Estimates, from a fitted model

ML-estimated bulk modulus [GPa]:
MnFe4Sb12: 85
Cs2As8O13 (P21/m): 22.4
ScSi2Ru2: 175
Ta0.6W0.4B: 327
O4SeTi: 50
SmHf2TlMo6O24: 57
AgTlS2: 45.5
Ni2W3C0.84N0.16: 355
Al2.01SiO3.95F2.05H0.43: 141
SrMnC2O6: 84
NaTaH6 (R-3): 30.2
ZrB2C2: 172
Al4Cu2Te7: 43.6
ZrCrSbO6: 194
PrHO2: 91
Cu1.75Ni0.25O: 118